Machine-learning estimates, not calculations

| crystal | space group | system | theory | remark | result |
|---|---|---|---|---|---|
| bixbyite Y2O3 | - | Ga–Co defect pair (Ga(O)–Co(i)) | ML-predicted HSE06 hybrid DFT | shallow levels aren't counted | (−1/−2) charge transition level above the VBM 5.3 eV |
| cubic Sc2O3 | Ia-3 | Mg–W defect pair (Mg(Sc)–W(Sc)) | estimated HSE06 hybrid DFT | shallow levels aren't counted | (0/−1) charge transition level above the VBM 4.94 eV |